{"formula": "Mg3Co6Tc3Ge4", "sg": "I4mm, #107", "xc": "ML-r2SCAN meta-GGA", "plasma frequency ωp [eV]": 2.41}
{"formula": "Ba6Sr4La6Sc4O25", "sg": "P21/m, #11", "xc": "ML-r²SCAN+U", "shear modulus G [GPa]": 53}
{"formula": "B16Co76Ta8 glass", "xc": "ML-r2SCAN meta-GGA", "remark": "a learned potential made the glass", "mass density ρm [g/cm^3]": 9.66}
{"formula": "Li2HfCu2O4", "sg": "Immm, #71", "xc": "ML-r2SCAN meta-GGA", "formation energy per atom [eV per atom]": -2.08}
{"formula": "Ba14Ge9SeS31", "sg": "Pnma, #62", "case": "interstitial S (S_i)", "xc": "ML-r²SCAN with HSE06 band edges", "remark": "further charges may be stable", "E(+1/0) - E_VBM [eV]": 0.56}
{"formula": "largely disordered IrY/amorphous ZrO2 stack", "xc": "ML-r2SCAN meta-GGA", "remark": "a learned potential made the glass; this method failed a lab check", "metal gate effective work function [eV]": 3.55}
{"formula": "RhPd2Bi", "sg": "P-6", "xc": "ML-HSE06 hybrid DFT", "predicted Eg [eV]": 0.00}
{"formula": "Ag(110)/monolayer WSi2N4 contact", "xc": "ML-r²SCAN+rVV10", "unrelaxed work of separation W_sep [J m-2]": 0.43}
{"formula": "Nb47Ni53 glass", "xc": "ML-r2SCAN meta-GGA", "remark": "a learned potential made the glass", "mass density ρm [g/cm^3]": 8.81}
{"formula": "TaLa2", "sg": "I4/mmm, #139", "case": "neutral missing La atom (V_La), La-rich", "xc": "ML-r2SCAN meta-GGA", "E_f [eV]": 1.67}
{"formula": "AgGe2BO6", "sg": "C2/c", "xc": "ML-r2SCAN meta-GGA", "hole effective mass [m₀]": 7.6}
{"formula": "amorphous Mo88Fe12 oxide", "xc": "ML-r²SCAN+rVV10", "remark": "a learned potential made the glass", "formation energy E_f [eV per atom]": -2.22}